ML estimates for real and hypothetical materials (not simulated directly):

[ML-r2SCAN] Cu3Hg (space group P63/mmc): enthalpy of formation = 0.11 eV per atom
[ML-r2SCAN+rVV10] amorphous Si62Al23La11B4 oxide (remark: a learned potential made the glass): modulus of elasticity in tension = 71 GPa
[ML-r2SCAN] monoclinic Ta16Nb10Sn (space group C2/m): estimated band gap = 0.00 eV
[ML-r2SCAN with HSE06 band edges] NbNi3 on β-Ga2O3(100) (remark: this method failed a lab check): Schottky barrier height for electrons = 0.44 eV
[ML-r2SCAN+rVV10] Sc-terminated aluminium diboride-structured ScB2(11−21)/Ba(110) interface (remark: this method failed a lab check): interfacial work of separation = 1.23 J m-2
[ML-r2SCAN] Ca7Mg7Cu2Sn4 (space group Pmna): plasma frequency ωp = 2.28 eV
[ML-r2SCAN] triclinic Y2BiInO7 (space group P-1): bulk elastic modulus = 154 GPa
[ML-HSE06 with spin-orbit coupling where it matters, over all directions] In3AsSe3 (space group Cm): me* = 0.122 mₑ
[ML-r2SCAN] Cr4In8Sn3Te8Se16 (space group R-3m), at 300 K: κL (isotopically pure) = 2.45 W/(m·K)
[ML-HSE06] trigonal AlSn3SbI8Cl4 (space group P-3): electronic dielectric constant = 4.65
[ML-r2SCAN] amorphous iron-niobium-boron (57 at.% Fe, 18 at.% Nb and 25 at.% B) (remark: a learned potential made the glass; the modulus is about 15% above a fully relaxed glass's): modulus of elasticity in tension = 180 GPa
[ML-r2SCAN with HSE06's shift] amorphous silver-zinc-tellurium (11 at.% Ag, 7 at.% Zn and 82 at.% Te) (remark: a learned potential made the glass; this method failed a lab check): estimated band gap energy by the Tauc method = 0.38 eV